compound, theory, remark, n-type Schottky barrier height [eV]
Ni2Si contact on F-terminated diamond(110), ML-r2SCAN with HSE06 band edges, this method failed a lab check, 0.98
CuAl2 on AlP(110), ML-r2SCAN with HSE06 band edges, this method failed a lab check, 0.75